Surrogate-model predictions

[ML-estimated HSE06] monoclinic HfO2, Ag_Hf-V_O pair: fixed-charge binding energy (q = +1) = 1.67 eV